Surrogate-model predictions

* R-3m RbDyS2(10-11) on R-3m RbSmSe2(10-14): surrogate r2SCAN+rVV10 separation work 0.4 J/m^2
* CoSi(110) on an YFeO3(100) substrate: surrogate r2SCAN+rVV10 (remark: this method failed a lab check: work of separation) separation work 1.8 J/m^2
* Ru(10-11) on a SrWO4(101) substrate: surrogate r2SCAN+rVV10 (remark: this method failed a lab check: work of separation) separation work 0.8 J/m^2
* PtSi(101) on a Nb(111) substrate: surrogate r2SCAN+rVV10 separation work 4.1 J/m^2
* Ta2C(01-11) on a MoSe2(0001) substrate: surrogate r2SCAN+rVV10 (remark: this method failed a lab check: work of separation) separation work 1.1 J/m^2
* Zr9S2(001) on a TiN(100) substrate: surrogate r2SCAN+rVV10 separation work 2.8 J/m^2
* LuVO4(110) on a cubic GeTe(100) substrate: surrogate r2SCAN+rVV10 separation work 0.2 J/m^2
* Na(110) on a CuGaTe2(110) substrate: surrogate r2SCAN+rVV10 (remark: this method failed a lab check: work of separation) separation work 1.1 J/m^2
* MoC(11-20) on a MoP(10-10) substrate: surrogate r2SCAN+rVV10 separation work 3.1 J/m^2
* HfRu(110) on a ScPO4(110) substrate: surrogate r2SCAN+rVV10 (remark: this method failed a lab check: work of separation) separation work 1.4 J/m^2
* Ta5B6(010) on a Co2Si(001) substrate: surrogate r2SCAN+rVV10 separation work 4.9 J/m^2
* Nb2O5(100) (B-type pentoxide type) covered by Sr(111): surrogate r2SCAN+rVV10 (remark: this method failed a lab check: a work of adhesion's change between two substrates) ideal work of separation (W_sep) 2 J/m^2
* P63/m Nb3Se4(10-10) on Fm-3m Co2FeAl(111): surrogate r2SCAN+rVV10 separation work 2.4 J/m^2
* ZrW2(100) on a HgI2(001) substrate: surrogate r2SCAN+rVV10 (remark: this method failed a lab check: work of separation) separation work 2.3 J/m^2
* SrMg(111) on a LiZn(111) substrate: surrogate r2SCAN+rVV10 separation work 1.3 J/m^2
* AuSn(0001) on a NaTmS2(0001) substrate: surrogate r2SCAN+rVV10 (remark: this method failed a lab check: work of separation) separation work 0.9 J/m^2
* P4/mmm FePd(001) on Fd-3m Co3O4(100): surrogate r2SCAN+rVV10 (remark: this method failed a lab check: work of separation) separation work 4.5 J/m^2
* P-62m Pd2Ge(10-10) on Pm-3m Sr3BiN(110): surrogate r2SCAN+rVV10 (remark: this method failed a lab check: work of separation) separation work 1.5 J/m^2
* TaB(001) on a Ba2Bi2O5(100) substrate: surrogate r2SCAN+rVV10 (remark: this method failed a lab check: work of separation) separation work 1.9 J/m^2
* YCu5(0001) on an In(101) substrate: surrogate r2SCAN+rVV10 separation work 2.2 J/m^2
* LaRh(111) on a GaAs(100) substrate: surrogate r2SCAN+rVV10 (remark: this method failed a lab check: work of separation) separation work 2.1 J/m^2
* P63/mmc Er(10-11) on P-3m1 Co2AlSi2(01-11): surrogate r2SCAN+rVV10 separation work 3.4 J/m^2
* I4/mcm Zr2Ni(211) on Pm-3m MgAu(110): surrogate r2SCAN+rVV10 separation work 2.7 J/m^2
* Li(111) on an YSe(100) substrate: surrogate r2SCAN+rVV10 separation work 0.7 J/m^2